Within ML-r²SCAN, Ba2Te7O18 [No. 2] is found to have a gap slope with pressure of 8 meV/GPa.
rubidium tetrachlorozincate (Rb2ZnCl4) [No. 11] was studied in ML-r²SCAN+rVV10, where its gap slope with pressure equals 54 meV/GPa.
Within ML-r²SCAN+rVV10, KYMgSeS2 [No. 160] is found to have a gap slope with pressure of -29 meV/GPa.
SrYCuTe3 (strontium yttrium copper telluride) [No. 11] was studied in ML-r²SCAN+rVV10, where its gap slope with pressure equals -42 meV/GPa.
Within ML-r²SCAN, NaCuVO4 (sodium copper vanadium oxide) [No. 74] is found to have a gap slope with pressure of -17 meV/GPa.
MnY6O12 (manganese yttrium oxide) [No. 148] was studied in ML-r²SCAN+U, where its gap slope with pressure equals -2 meV/GPa.
Within ML-r²SCAN, Li2MgPdF6 (lithium magnesium palladium fluoride) [No. 12] is found to have a gap slope with pressure of 1 meV/GPa.
Within ML-r²SCAN+U, CoSbS4 [Cmmm] is found to have a gap slope with pressure of -102 meV/GPa.
BaCuSiO4 [No. 19] was studied in ML-r²SCAN, where its gap slope with pressure equals 3 meV/GPa.
Within ML-r²SCAN, Ba6AcCu6BiO12 [R3] is found to have a gap slope with pressure of 27 meV/GPa.
Within ML-r²SCAN+U, Fe2(OH)3Br [P21/m] is found to have a gap slope with pressure of 37 meV/GPa.
Au2InAlTe4 [R3c] was studied in ML-r²SCAN, where its gap slope with pressure equals 48 meV/GPa.